Machine-learning estimates for possibly hypothetical materials (not calculations):

C<sub>24</sub>H<sub>26</sub>CuO<sub>4</sub> (P-1, triclinic) by ML-PBEsol+U (remark: without LO-TO splitting) → highest-frequency Γ mode without LO–TO splitting 3203 cm-1
ZnInScTe4 (I-4) by ML-r²SCAN+rVV10 (remark: without LO-TO splitting) → highest-frequency Γ mode without LO–TO splitting 239 cm-1
Bi1 Sb1 Se3 (R3m, rhombohedral) by ML-r²SCAN+rVV10 (remark: without LO-TO splitting) → highest-frequency Γ mode without LO–TO splitting 197 cm-1
ordered CuAlTe<sub>1.5</sub>S<sub>0.5</sub> (P2<sub>1</sub>/c, monoclinic) by ML-DFT-r2SCAN (remark: without LO-TO splitting) → highest-frequency Γ mode without LO–TO splitting 413 cm-1
LiYS2 (R-3m) by ML-r²SCAN+rVV10 (remark: without LO-TO splitting) → highest-frequency Γ mode without LO–TO splitting 323 cm-1
C1 V3 (Pnma, orthorhombic) by ML-DFT-r2SCAN (remark: without LO-TO splitting) → highest-frequency Γ mode without LO–TO splitting 678 cm-1
Ca2 Cl23 Hg5 K3 Sc2 (P-1, triclinic) by ML-r²SCAN+rVV10 (remark: without LO-TO splitting) → highest-frequency Γ mode without LO–TO splitting 351 cm-1
Sr2Ru7O18 (P-1) by ML-DFT-r2SCAN (remark: without LO-TO splitting) → highest-frequency Γ mode without LO–TO splitting 748 cm-1
In1 Rh1 Y1 (R-3m, rhombohedral) by ML-DFT-r2SCAN (remark: without LO-TO splitting) → highest-frequency Γ mode without LO–TO splitting 180 cm-1
K3 O8 Ra1 V1 (Cm, monoclinic) by ML-DFT-r2SCAN (remark: without LO-TO splitting) → highest-frequency Γ mode without LO–TO splitting 1078 cm-1
C<sub>24</sub>H<sub>28</sub>N<sub>4</sub>O<sub>4</sub> (P-1, triclinic) by ML-r²SCAN+rVV10 (remark: without LO-TO splitting) → highest-frequency Γ mode without LO–TO splitting 3264 cm-1
Al2 Mo3 O17 P1 Ta1 (Pbcn, orthorhombic) by ML-r²SCAN0 (remark: without LO-TO splitting) → highest-frequency Γ mode without LO–TO splitting 1178 cm-1
CeTa3(PO4)6 (P21) by ML-r²SCAN+U (remark: without LO-TO splitting) → highest-frequency Γ mode without LO–TO splitting 1294 cm-1
CuCdTiO4 (Imma) by ML-r²SCAN+U (remark: without LO-TO splitting) → highest-frequency Γ mode without LO–TO splitting 689 cm-1
ordered SnZr<sub>0.75</sub>Ti<sub>0.25</sub>O<sub>3</sub> (R3m, rhombohedral) by ML-DFT-HSE06 (remark: without LO-TO splitting) → highest-frequency Γ mode without LO–TO splitting 797 cm-1
La4 Lu4 Mg1 P4 S7 (R3m, rhombohedral) by ML-r²SCAN+rVV10 (remark: without LO-TO splitting) → highest-frequency Γ mode without LO–TO splitting 360 cm-1